Neural-network predictions (not calculations).

ML-r2SCAN predicts that Al12SrBa2O21 (P-1, #2) has a mean electron mass of 0.44 m_e.
ML-r2SCAN gives CsBe2SbH2 (Cmcm) a mean electron mass of 0.53 m_e.
ML-r2SCAN+rVV10, without spin-orbit coupling, over all directions gives ZnMg2S3 (Cmc21, #36) a mean electron mass of 0.258 m_e.
ML-r2SCAN+U predicts that LiIn(SeO4)2 (C2/m) has an energy of formation of -1.26 eV/atom.
ML-r2SCAN gives the (001) surface of SrRh2La2 (Fddd) a work function of 2.47 eV.
ML-r2SCAN+rVV10 with HSE06 band edges predicts that the Zn3P2(100)/Sn2S3(001) interface has a valence offset (film less substrate) of 0.60 eV.
ML-r2SCAN+rVV10 with HSE06 band edges gives the Sr3Sn2O7(100)/ZnGeAs2(101) interface, coincidence cell 2 a valence offset (film less substrate) of -2.49 eV.
ML-HSE06 gives RbUO3Cl (P21/m) (remark: without LO-TO splitting) a top optical phonon of 873 cm-1.
ML-r2SCAN gives In2IrZn6 (P-62m, #189) an energy of formation of -0.06 eV/atom.
ML-HSE06 predicts that Dy on Cd's site in Cd2ZnSe2S (Cmc21) (remark: further charges may be stable; 4f levels left out) has a transition level above valence band (+1/0) of 2.03 eV.
ML-r2SCAN gives MoVTaC3 (C2/m, #12) a plasma frequency of 4.16 eV.
ML-PBEsol gives Co15Be2Y6Si11 (R-3m, #166) a predicted band gap of 0.00 eV.
ML-r2SCAN+rVV10 with HSE06 band edges predicts that the CuAu(101)/BaSe(100) contact (remark: this method failed a lab check) has an electron barrier of 0.79 eV.
ML-r2SCAN gives an O vacancy defect (Vac_{O}) in Hf2N2O (Cmc21, #36) (remark: further charges may be stable) a transition level above valence band (0/-1) of 3.27 eV.
ML-r2SCAN+rVV10 with HSE06 band edges predicts that ML SnSe contacted by Os(10-10) (remark: this method failed a lab check) has an electron barrier of 0.55 eV.
ML-r2SCAN+U gives V9Ti3MgO16 (R-3m, #166) a shear modulus of 77 GPa.
ML-r2SCAN with HSE06 band edges predicts that a Si-for-vanadium substitution (Si_{V}) in V2CaO6 (Pbcn, #60) (remark: further charges may be stable) has a transition level above valence band (0/-1) of 1.63 eV.
ML-r2SCAN predicts that TiScP(2 1 0) surface (Pnma, #62) has a surface energy of 1.58 J/m2.
ML-r2SCAN gives Mg3LaN3(0001) surface (R-3m, #166) (from the bulk band edges) an ionization energy of 3.15 eV.
ML-r2SCAN gives LiBa2(CN2)Br3 (Fd-3m) (remark: without LO-TO splitting) a top optical phonon of 2151 cm-1.
ML-HSE06 predicts that AuPdGaS4 (P21, #4) has a predicted band gap of 1.55 eV.
ML-r2SCAN with hybrid band edges predicts that an amorphous Be0.6Ga0.4O1.2/GaN gate stack (remark: a learned potential made the glass; this method failed a lab check) has an electron barrier of 1.56 eV.
ML-r2SCAN predicts that Ge27.9Y6.5O65.6 glass (remark: a learned potential made the glass) has a formation energy of -2.36 eV/atom.
ML-r2SCAN predicts that the a-SiO2/a-HfO2 interface with Ca–Ba oxide interlayer (cation ratio 75:25) (remark: a learned potential made the glass; this method failed a lab check; the HfO2 is largely crystalline) has a threshold shift of -1.045 V.
ML-r2SCAN predicts that ScZr2HfBi2 (I4mm) has a bulk modulus of 92 GPa.
ML-r2SCAN gives Ba2B2O5(0 1 0) surface (Ima2, #46) an adsorption energy of F by r2SCAN of 0.27 eV.
ML-r2SCAN+rVV10 predicts that P2Te3 (P4/nmm, #129) has an energy of formation of 0.23 eV/atom.
ML-r2SCAN+rVV10 predicts that C22H24N4O4Sn (P-1, #2) has a bulk modulus of 13.4 GPa.
ML-r2SCAN predicts that crystalline Os on amorphous ZrO2 (remark: a learned potential made the glass; this method failed a lab check) has an effective work function of 4.56 eV.
ML-r2SCAN predicts that the a-SiO2/a-HfO2 interface with Pr–W oxide interlayer (cation ratio 50:50) (remark: a learned potential made the glass; this method failed a lab check; the HfO2 is largely crystalline) has a threshold shift of -0.383 V.
ML-r2SCAN gives InGaO3(01-12) surface (R-3c, #167) an ionization energy of 6.37 eV.
ML-r2SCAN+rVV10 predicts that In23.8Sn8.7Zn7.1O60.3 glass (remark: a learned potential made the glass) has a formation energy of -1.74 eV/atom.